Sr₅In₂As₆ [Pbam] by ML-r²SCAN+rVV10 => hole mass 0.53 m_e
GdYH₂O₂ [P4̄m2] by ML-DFT-r2SCAN => hole mass 1.18 m_e
TlIn3(BO3)4 [R-3c] by ML-r²SCAN+rVV10 => hole mass 2.82 m_e
Zn(NH₂)₂ [P2₁/c] by ML-DFT-r2SCAN => hole mass 2.39 m_e
BaPr₂Ti₃O₁₀ [P3m1] by ML-DFT-r2SCAN => hole mass 3.23 m_e
MgIn₄CuIr₂O₁₂ [P2₁/m] by ML-DFT-r2SCAN => hole mass 3.7 m_e
Sr₁₆H₁₆P₂O₄Br [C2/c] by ML-r²SCAN+rVV10 => hole mass 7.2 m_e
Rb₂Mn₃Te₄ [Ima2] by ML-r²SCAN+rVV10 => hole mass 2.24 m_e